crystal  symmetry  case  method  work function [eV]
ErZn11Al  C2/m  (100) surface  ML-r²SCAN  4.3
Ca2YN2  P-3m1  (10-13) surface  ML-r²SCAN+rVV10  2.7
La6Sc4Ga5Si10  P3m1  (11-20) surface  ML-r²SCAN  3.8
MgPd5Se  P4/mmm  (001) surface  ML-GGA-PBEsol  5.3
Eu3Hf3Sb4  C2/m  (11-1) surface  ML-r²SCAN  3.3
Li4Si2H  Cmmm  (100) surface  ML-r²SCAN  2.9
La3TaN2  P21/m  (101) surface  ML-r²SCAN  2.6
TiSi2  Pnma  (210) surface  ML-r²SCAN  4.4